About these data: all values are estimated by a machine-learned model of the named method and are neither calculated nor measured. Some random noise has been added.

Question: For Cu3Au(111)/MgO(001) with 6.1 atoms of N per square nanometre between film and substrate (remark: this method failed a lab check: a work of adhesion's change between two substrates), what is the impurity-modified work of separation in surrogate r2SCAN+rVV10? Answer: 0.5 J/m².
[surrogate hybrid DFT (HSE06)] The binding energy (positive if they attract) (between neutral defects) for the magnesium-nitrogen pair (Mg_Al–N_As) in zinc-blende aluminium arsenide is 0.83 eV.
We consider substitutional N on the Si site at the boundary between SiGe(110) and a film of TaMoN (remark: an idealized interface), for which the surrogate DFT (r2SCAN) segregation energy (final minus initial energy as the dopant leaves the semiconductor interior for the best interface site) is -2.12 eV.
Note on Co(0001) in contact with WO3(001) across an interface containing 1.3e15 O atoms per square centimetre (remark: not checked against measurements): work of adhesion (energy per area to part the interface into relaxed surfaces, leaving the impurity where the energy is lower) with surrogate DFT (r2SCAN) is 0.11 J/m².
In this work, the pairing energy for neutral defects (isolated defects minus complex) for Pd on Ge's site next to interstitial Mn in zinc-blende SiGe (F-43m, an ordered alloy) at the surrogate hybrid DFT (HSE06) level is about 2.1 eV.
Evaluating the work of adhesion (energy per area to part the interface into relaxed surfaces, leaving the impurity where the energy is lower) for the Mo(110)/W2C(111) stack with an amount of O equivalent to 0.43 ML between the layers (remark: not checked against measurements) with surrogate DFT (r2SCAN) gives 2.55 J/m².
Next is W(110) on HfN(110) with a sheet density of 8.1e14 N atoms per cm² where the two meet (remark: this method has passed no lab check, and failed one on pairs that react), where surrogate r2SCAN+rVV10 puts the interfacial work of separation (both surfaces relaxed, impurity retained by the one that binds it more strongly) at about 3.86 J/m².
The surrogate DFT (r2SCAN) functional places the interface segregation energy for the Mg_Ge substitutional defect at the junction of Ti5Ge3 and Ge(001) (remark: an idealized interface) at -1.5 eV.
Surrogate DFT (r2SCAN) puts the bulk-to-interface transfer energy (dopant energy at the best interface site minus that in the semiconductor) for an interstitial Co atom at an interface site in the Al/Si(111) stack (remark: an idealized interface) at about -2.0 eV.
For a Se-on-O substitution neighboring a Ni interstitial in rhombohedral perovskite LaAlO3, the surrogate hybrid DFT (HSE06) E_bind (neutral defects, energy released on pairing) is 0.1 eV.
We consider the vacancy–tantalum complex (V(O)–Ta(i)) in rhombohedral perovskite lanthanum aluminate, for which the surrogate hybrid DFT (HSE06) binding energy (positive if they attract) (between neutral defects) is 2.1 eV.
The surrogate DFT (r2SCAN) result for the bulk-to-interface transfer energy (dopant energy at the best interface site minus that in the semiconductor) of a single Al atom replacing Si at an interface site in the HfOs/Si(110) stack (remark: an idealized interface) is -1.2 eV.
Here the relaxed work of separation (cost per unit area of detaching the film, with the impurity on the more favourable face) for an interface holding C at 12.9 atoms per nm² between Sb(0001) and TaN-ended ε-TaN-type TaN(11-21) (remark: this method has passed no lab check, and failed one on pairs that react) is given by surrogate r2SCAN+rVV10 as 0.5 J/m².
The surrogate DFT (r2SCAN) data give the film-substrate work of separation (including relaxation, with the impurity remaining on the surface where it is more stable) for the interface between Sb(0001) and NiSi(011) containing 1.33 ML of B (remark: not checked against measurements) as 0.6 J/m².
For Bi(0001) in contact with MgB-ended MgB2(10-14) across an interface containing 1.4e15 atoms/cm² of B (remark: not checked against measurements), the surrogate DFT (r2SCAN) interfacial work of separation is 0.37 J/m².
The binding energy of the complex for neutral defects (positive means attraction) obtained with surrogate hybrid DFT (HSE06) for a defect pair of a Ti interstitial defect and a S substitutional in diamond cubic silicon is about 1.22 eV.
